Task: estimate the ML-DFT-HSE06 result for trigonal La₃Mg₃Ni₁₈As₁₁P₄ (P-3m1, #164).
Answer: predicted band gap 0.00 eV

Task: estimate the ML-DFT-HSE06 result for cubic K₂Ca₂(TeO₄)₃ (P2₁3, #198).
Answer: predicted band gap 3.95 eV